{"compound": "Ti₃Hg₃B₄", "space_group": "No. 164", "method": "ML-r²SCAN, quasi-harmonic to first order", "average linear CTE at 300 K (r2SCAN) [10⁻⁶/K]": 12.5}
{"compound": "YCr₂Ga₃Ge₂", "space_group": "No. 42", "method": "ML-r²SCAN, quasi-harmonic to first order", "average linear CTE at 300 K (r2SCAN) [10⁻⁶/K]": 17.1}
{"compound": "Zn₆V₅Ge₃Hf₁₄", "space_group": "No. 143", "method": "ML-r²SCAN, quasi-harmonic to first order", "average linear CTE at 300 K (r2SCAN) [10⁻⁶/K]": 9.0}
{"compound": "VIn3Bi5Sb11", "space_group": "P-43m", "method": "ML-r²SCAN+rVV10", "αV/3 at 300 K [10⁻⁶/K]": 7.3}
{"compound": "ScCr₆Ge₆", "space_group": "No. 191", "method": "ML-r²SCAN, quasi-harmonic to first order", "average linear CTE at 300 K (r2SCAN) [10⁻⁶/K]": 11.8}
{"compound": "Y₃MoN", "space_group": "No. 2", "method": "ML-r²SCAN, quasi-harmonic to first order", "average linear CTE at 300 K (r2SCAN) [10⁻⁶/K]": 7.8}
{"compound": "Zn₂Ti₃O₈", "space_group": "No. 31", "method": "ML-r²SCAN, quasi-harmonic to first order", "average linear CTE at 300 K (r2SCAN) [10⁻⁶/K]": 7.0}
{"compound": "LuFe₂Ge₂", "space_group": "No. 139", "method": "ML-r²SCAN, quasi-harmonic to first order", "average linear CTE at 300 K (r2SCAN) [10⁻⁶/K]": 10.7}
{"compound": "Y₃ScAl₃Fe₄Si₅", "space_group": "No. 99", "method": "ML-r²SCAN, quasi-harmonic to first order", "average linear CTE at 300 K (r2SCAN) [10⁻⁶/K]": 10.0}
{"compound": "CuGaS2", "space_group": "I-42d", "method": "ML-r2SCAN meta-GGA", "αV/3 at 300 K [10⁻⁶/K]": 9.3}
{"compound": "SrBi₄Sb₃Pd₅Pt₂", "space_group": "No. 109", "method": "ML-r2SCAN meta-GGA", "αV/3 at 300 K [10⁻⁶/K]": 13.1}
{"compound": "RbAgS₃", "space_group": "No. 15", "method": "ML-r²SCAN+rVV10", "αV/3 at 300 K [10⁻⁶/K]": 26.0}
{"compound": "AgInAl₄Te₈", "space_group": "No. 5", "method": "ML-r²SCAN, quasi-harmonic to first order", "average linear CTE at 300 K (r2SCAN) [10⁻⁶/K]": 8.5}
{"compound": "Ta₄Si", "space_group": "No. 65", "method": "ML-r²SCAN, quasi-harmonic to first order", "average linear CTE at 300 K (r2SCAN) [10⁻⁶/K]": 6.0}
{"compound": "Ti₄GeSi₇", "space_group": "No. 24", "method": "ML-r2SCAN meta-GGA", "αV/3 at 300 K [10⁻⁶/K]": 9.9}
{"compound": "Tc₂HfO₆", "space_group": "No. 136", "method": "ML-r²SCAN, quasi-harmonic to first order", "average linear CTE at 300 K (r2SCAN) [10⁻⁶/K]": 2.9}
{"compound": "Nb3Ge2Te7As", "space_group": "R-3m", "method": "ML-r²SCAN+rVV10", "αV/3 at 300 K [10⁻⁶/K]": 11.4}
{"compound": "bixbyite-type praseodymium sesquioxide", "method": "ML-r2SCAN meta-GGA", "αV/3 at 300 K [10⁻⁶/K]": 7.0}
{"compound": "Co₄Ni₇Cu", "space_group": "No. 164", "method": "ML-r²SCAN, quasi-harmonic to first order", "average linear CTE at 300 K (r2SCAN) [10⁻⁶/K]": 11.8}
{"compound": "TaMn3Mo16C4", "space_group": "Pmm2", "method": "ML-r²SCAN, quasi-harmonic to first order", "average linear CTE at 300 K (r2SCAN) [10⁻⁶/K]": 6.1}
{"compound": "sigma-Nb₂Rh", "method": "ML-r²SCAN, quasi-harmonic to first order", "average linear CTE at 300 K (r2SCAN) [10⁻⁶/K]": 6.7}
{"compound": "magnesium orthostannate (Mg₂SnO₄)", "space_group": "No. 36", "method": "ML-r2SCAN meta-GGA", "αV/3 at 300 K [10⁻⁶/K]": 9.4}
{"compound": "Ta₈Ti₈Zn₇Pd", "space_group": "No. 25", "method": "ML-r2SCAN meta-GGA", "αV/3 at 300 K [10⁻⁶/K]": 8.2}
{"compound": "tungsten carbide (WC)", "space_group": "No. 187", "method": "ML-r2SCAN meta-GGA", "αV/3 at 300 K [10⁻⁶/K]": 3.6}
{"compound": "Ca₆Bi₃P", "space_group": "No. 59", "method": "ML-r2SCAN meta-GGA", "αV/3 at 300 K [10⁻⁶/K]": 14.7}
{"compound": "Ca₂La₃Y₃Se₈", "space_group": "No. 221", "method": "ML-r2SCAN meta-GGA", "αV/3 at 300 K [10⁻⁶/K]": 12.8}
{"compound": "Hf2ThNb2Bi4Sb", "space_group": "Pmn21", "method": "ML-r²SCAN+rVV10", "αV/3 at 300 K [10⁻⁶/K]": 8.5}
{"compound": "CuGa₂AsBi₂", "space_group": "No. 119", "method": "ML-r²SCAN+rVV10", "αV/3 at 300 K [10⁻⁶/K]": 9.2}
{"compound": "CaMo₂O₇", "space_group": "No. 4", "method": "ML-r²SCAN, quasi-harmonic to first order", "average linear CTE at 300 K (r2SCAN) [10⁻⁶/K]": 15.0}
{"compound": "MgCaSn2As4", "space_group": "I-4", "method": "ML-r²SCAN, quasi-harmonic to first order", "average linear CTE at 300 K (r2SCAN) [10⁻⁶/K]": 5.9}
{"compound": "HfAl₂Pd₂Pb₂O₁₁", "space_group": "No. 135", "method": "ML-r²SCAN, quasi-harmonic to first order", "average linear CTE at 300 K (r2SCAN) [10⁻⁶/K]": 6.3}
{"compound": "LaPdGe", "space_group": "F-43m", "method": "ML-r²SCAN, quasi-harmonic to first order", "average linear CTE at 300 K (r2SCAN) [10⁻⁶/K]": 14.7}